Machine-learning estimates, not calculations

When an α-Ta(110)/monoclinic LuNbO$_{4}$(110) junction is calculated with surrogate r²SCAN+rVV10 (remark: this method failed a lab check: work of separation), the work of separation is 1.53 J/m². When a fcc Cu(100)/cubic TiRu(111) junction is calculated with surrogate r²SCAN+rVV10, the work of separation is 3.55 J/m². When a cubic SrTl(100)/orthorhombic BiInO$_{3}$(110) junction is calculated with surrogate r²SCAN+rVV10 (remark: this method failed a lab check: work of separation), the work of separation is 1.76 J/m². We ran surrogate r²SCAN+rVV10 on an orthorhombic LaInO$_{3}$(001)/orthorhombic CaCl$_{2}$(010) junction and found that its work of separation is 1.18 J/m². We ran surrogate r²SCAN+rVV10 on Pnma SrZrO3(001) on Pm-3m KTaO3(110) and found that its work of separation is 2.51 J/m². When a rhombohedral SrSn$_{2}$As$_{2}$(0001)/cubic TbHg(100) junction is calculated with surrogate r²SCAN+rVV10, the work of separation is 1.65 J/m². We ran surrogate r²SCAN+rVV10 on a hexagonal VP(10-10)/body-centered cubic Li(100) junction and found that its work of separation is 1.98 J/m². When I4/mmm Ba2ZrS4(001) on P-3m1 Pd3P2S8(0001) is calculated with surrogate r²SCAN+rVV10, the work of separation is 0.17 J/m². We ran surrogate r²SCAN+rVV10 on P6/mmm LaGa2(0001) on Fmmm Rb2P3(111) (remark: this method failed a lab check: work of separation) and found that its work of separation is 1.16 J/m². When a rhombohedral CaGa$_{2}$As$_{2}$(11-20)/tetragonal Nd$_{2}$O$_{2}$Te(103) junction is calculated with surrogate r²SCAN+rVV10, the work of separation is 0.82 J/m². When V(110) on PdSi(111) (MnP structure) is calculated with surrogate r²SCAN+rVV10 (remark: this method has passed no lab check, and failed one on pairs that react), the work of separation is 4.11 J/m². When Pnnm PtGe2(101) on Fm-3m LiF(100) is calculated with surrogate r²SCAN+rVV10 (remark: this method failed a lab check: work of separation), the work of separation is 0.38 J/m².